# Surrogate-model predictions for materials that may not exist

We ran ML-r2SCAN with HSE06 band edges on Cu-site Mg (Mg_Cu) in Ga₂Cu₂Se₃S (C2) (under the most favorable growth conditions for the defect) (remark: further charges may be stable) and found that its defect formation energy with EF halfway between the VBM and CBM is 0.61 eV.

When ordered Ga₀.₂Al₀.₈Sb (Imm2) is calculated with an ML model of an optimally tuned hybrid with spin-orbit coupling, the predicted electronic band gap is 1.49 eV.